Estimated by a model fitted to DFT

## FeSi(100) grown on Ba2PbO4(001)
ML-estimated r2SCAN+rVV10 results
separation work: 2.34 J/m²

## SrAg5(0001) grown on ferroelectric orthorhombic ZrO2(210)
ML-estimated r2SCAN+rVV10 results
remark: this method failed a lab check: work of separation
separation work: 1.5 J/m²

## Ti5Si3(10-11) grown on Bi2Te2S(0001)
ML-estimated r2SCAN+rVV10 results
remark: this method failed a lab check: work of separation
separation work: 1.7 J/m²

## V8N(110) grown on Mg3Nb6O11(01-12)
ML-estimated r2SCAN+rVV10 results
remark: this method failed a lab check: work of separation
separation work: 3.67 J/m²